BN(0001) [P6₃/mmc] with a PbTe(100) [Fm3̄m] overlayer by ML-r2SCAN+rVV10 (remark: this method failed a lab check) → work of separation 0.32 J/m^2